Estimated by a model fitted to DFT

formula  symmetry  system  method  remark  (3−/−) level relative to the valence band maximum [eV]
hafnium oxide (HfO₂)  Pca2₁  (As_Hf + Sn_Hf) complex  ML-predicted HSE06 hybrid DFT  shallow levels aren't counted  4.68